These calculated values have been blurred a little, so none is exact

formula	symmetry	system	theory	remark	result
HfO2	Pca21	F on O's site next to Mg on Hf's site	approximate hybrid DFT (HSE06)	the host may rearrange around F_O–Mg_Hf(+1); the host may rearrange around Mg_Hf(0)	pairing energy for F_O[+1] + Mg_Hf[0] -> (F_O–Mg_Hf)[+1] (> 0 is attractive) 0.23 eV
tetragonal germania	-	vacancy-antimony pair (v_Ge–Sb_Ge)	approximate hybrid DFT (HSE06)	v_Ge can rearrange into a lower defect	pairing energy for Sb_Ge[+1] + v_Ge[−3] -> (Sb_Ge–v_Ge)[−2] (> 0 is attractive) 1.74 eV